Surrogate-model predictions

surrogate HSE06 predicts that the Fe_In substitutional defect adjacent to a single K atom replacing In in bixbyite In2O3 (remark: shallow levels aren't counted) has a E(+1/0) − E_VBM of 0.54 eV.

surrogate HSE06 gives Zr at a site normally held by Si paired with Y occupying one Si site at nearest-neighbour distance in β-Si3N4 a binding energy (positive if they attract) (Y_Si(+1) + Zr_Si(0) → Y_Si–Zr_Si(+1)) of 0.4 eV.

surrogate HSE06 predicts that Cl substituting for O next to Hf substituting for Zr in monoclinic ZrO2 (remark: shallow levels aren't counted) has an energy of the +1/0 transition above the valence band top of 4.77 eV.

surrogate HSE06 predicts that one F atom in place of a host O atom next to the S-on-O substitution in alpha-quartz SiO2 (P3221) (remark: shallow levels aren't counted) has a ε(+1/-1) above the valence band maximum of 5.11 eV.

estimated HSE06 predicts that Br on O's site next to Ti on Sn's site in tetragonal rutile SnO2 (remark: shallow levels aren't counted) has a ε(+4/+3) referenced to the valence band edge of 0.01 eV.

surrogate r2SCAN gives K hopping via vacancies in Ge (Fd-3m) (diamond-cubic, on Ge's site, paired with a vacancy of Ge, charge -1) a diffusion barrier of 1.99 eV.

ML-predicted HSE06 predicts that the nearest-neighbour configuration of Si at a site normally held by Ti and a single Se atom replacing O in rutile (TiO2) has an energy released by the reaction Se_O(0) + Si_Ti(0) → Se_O–Si_Ti(0) of 0.3 eV.

ML-predicted HSE06 predicts that boron substituting for silicon paired with a Cr_i interstitial in zinc-blende SiGe (an ordered alloy) has a defect-pair binding energy for B_Si(-1) + Cr_i(+2) → B_Si–Cr_i(+1) of 0.87 eV.

ML-HSE06 predicts that an As_B substitution next to Sn at a B site in zinc-blende BAs (remark: shallow levels aren't counted) has a +3/+2 level, VBM-referenced of 0.34 eV.

ML-estimated HSE06 gives the +1 state of Br_int in garnet Y3Al5O12 a diffusion barrier of 1.05 eV.

surrogate HSE06 gives the V_Ga-Be_i pair in wurtzite GaN a binding energy (positive if they attract) (v_Ga(-1) + Be_i(+2) → v_Ga–Be_i(+1)) of 3.5 eV.

ML-estimated HSE06 predicts that the V_Si-Fe_i pair in silicon has a binding energy (attraction positive) for v_Si(-2) + Fe_i(0) → v_Si–Fe_i(-2) of 1.92 eV.

ML-estimated HSE06 gives a complex of Be on the Hf site and Cu on the Hf site in monoclinic HfO2 (P21/c) (remark: shallow levels aren't counted) a transition level below conduction band (+1/0) of 5.13 eV.

ML-estimated HSE06 gives the N-on-O substitution immediately neighbouring the In-on-Cu substitution in cuprite (Cu2O) (remark: shallow levels aren't counted) a 0/-1 thermodynamic level below the CBM of 0.04 eV.

surrogate HSE06 predicts that a complex of P occupying one Te site and a single La atom replacing Zn at nearest-neighbour separation in zinc-blende ZnTe has a neutral-state association energy of 2.88 eV.

surrogate HSE06 gives a nearest-neighbor pair of a Zn atom occupying an Al site and a Sr atom occupying an Al site in α-Al2O3 (R-3c) (remark: shallow levels aren't counted) a thermodynamic +1/0 level above the valence band of 0.76 eV.

ML-estimated HSE06 gives the Si monovacancy in the first coordination shell of Sn at a site normally held by Si in 3C-SiC (F-43m) (remark: shallow levels aren't counted) a position of the 0/-1 level above the VBM of 1.39 eV.

ML-r2SCAN gives the Cd_In-V_In pair, q = -4 in InP (zinc-blende) a migration barrier of 1.78 eV.

ML-estimated HSE06 gives the nearest-neighbour configuration of the In monovacancy and the Na_Ga substitutional defect in InGaZnO4 (P2/m) (an ordered alloy) (remark: shallow levels aren't counted) a +1/0 level relative to the VBM of 0.35 eV.

estimated HSE06 predicts that Mn at a site normally held by Ga in the first coordination shell of substitutional P on the Sb site in zinc-blende GaSb has a E_B (neutral) of 0.18 eV.

ML-predicted HSE06 gives Ba on Y's site next to C on O's site in bixbyite Y2O3 a binding energy associated with Ba_Y(-1) + C_O(+2) → Ba_Y–C_O(+1) of 1.23 eV.

ML-predicted HSE06 predicts that the C_O-Ga_Zn complex in wurtzite ZnO has a binding energy (positive if they attract) (C_O(-1) + Ga_Zn(+1) → C_O–Ga_Zn(0)) of 1 eV.

ML-predicted HSE06 predicts that S substituting for O next to one S atom in place of a host O atom in quartz-type GeO2 has a binding energy (positive if they attract) (S_O(0) + S_O(0) → S_O–S_O(0)) of 0.17 eV.

estimated r2SCAN gives O-site Br with an adjacent O vacancy with charge +1 in litharge-type SnO an energy barrier for diffusion (excluding formation) of 2.04 eV.

ML-predicted HSE06 predicts that the 1NN complex of the Li-on-B substitution with one Lu atom in place of a host B atom in bulk hexagonal BN (remark: shallow levels aren't counted) has an energy of the -1/-2 transition above the valence band top of 3.29 eV.

estimated HSE06 gives the C_Zr-Ti_Hf complex in HfZrO4 (Pc) (an ordered alloy) (remark: shallow levels aren't counted) a ε(-3/-5) measured down from the conduction band edge of 0.52 eV.

estimated HSE06 gives the C_Al-In_Al pair in wurtzite AlN (remark: shallow levels aren't counted) a transition level above valence band (+2/+1) of 0.34 eV.

ML-predicted r2SCAN gives In on Ir moving with a neighbouring V_Ir in Ir (Fm-3m) (fcc) an activation energy for migration of 2.66 eV.

ML-estimated HSE06 gives the +1 state of Re on the Y site paired with a Y vacancy in YOF (rhombohedral) a hopping barrier for long-range diffusion of 3.53 eV.

ML-predicted HSE06 gives Zn in place of one Ga atom beside Ag on the Ga site in zinc-blende GaAs a binding energy, neutral complex from neutral partners of 0.17 eV.

ML-HSE06 gives C on Ga's site next to Li on Ga's site in β-Ga2O3 a binding energy for all-neutral constituents of 4.2 eV.

ML-estimated HSE06 predicts that a nearest-neighbor pair of a vacancy on the La site and Se on the O site in rhombohedral LaAlO3 (R-3c) (remark: shallow levels aren't counted) has a +4/+3 charge-state transition energy above the VBM of 0.29 eV.